Values estimated by a neural network for known or invented materials (not calculations).

With ML-r²SCAN+rVV10, we obtain for the B-type pentoxide-structured Nb2O5(111)/Ni(111) interface (remark: this method failed a lab check) a separation work of 1.31 J/m^2.
Calculations on Co2NbN2 in C2/m with ML-r²SCAN+rVV10 yield a G-modulus of 87 GPa.
With ML-r2SCAN meta-GGA, we obtain for Y3Sc3Be3Se2S in Pnnm a formation energy per atom of -1.07 eV/atom.
Calculations on the spinel-structured MgAl2O4(001)/Au(111) interface with ML-r²SCAN+rVV10 with HSE06 band edges yield a Schottky barrier height for electrons of 4.01 eV.
With ML-RPBE, we obtain for the (001) surface of Mo3InSi5 in C2 an adsorption energy of OH calculated with the RPBE functional of -0.38 eV.
Calculations on a (211)-oriented Ba4Ag6Ge3Se12S2 surface in P213, #198 with ML-r²SCAN+rVV10 yield an ionisation energy of 4.88 eV.
Calculations on Ni2ZrO5 in P-1 with ML-r²SCAN+U yield an effective mass of holes of 3.3 m₀.
With ML-HSE06 hybrid DFT, we obtain for substitutional indium on the zinc site (In_Zn) in Y3ZnGaTe7 in P63, #173 (remark: further charges may be stable) a (0/-) charge transition level above the VBM of 1.26 eV.
With ML-r2SCAN meta-GGA, we obtain for Zr5Si3N in P63/mcm, #193 a resistivity ρ at 300 K of 72 uOhm cm.
Calculations on thorium brannerite (ThTi2O6) with ML-r2SCAN meta-GGA yield a high-frequency dielectric constant ε_∞ of 4.99.
With an ML model of a dielectric-dependent hybrid with spin–orbit coupling, we obtain for Ba0.5Pb0.5Hf0.25Ti0.75O3/BaTi0.75Hf0.25O3, strained to Sr0.5Pb0.5Zr0.5Sn0.5O3 (001) (remark: this method failed a lab check) an E_v(Ba0.5Pb0.5Hf0.25Ti0.75O3) - E_v(BaHf0.25Ti0.75O3) of 0.46 eV.
Calculations on Li2Si2O5 in Pbcn with ML-r2SCAN meta-GGA yield an ε_s of 5.13.